# Predictions of a model fitted to DFT for possibly hypothetical materials

compound; space group; system; functional; work function [eV]
NbCr3B; Cmcm; (151) surface plane; ML-r²SCAN+rVV10; 4.23
AlV8Si7As8; P-4m2; (112) surface plane; ML-r2SCAN; 4.52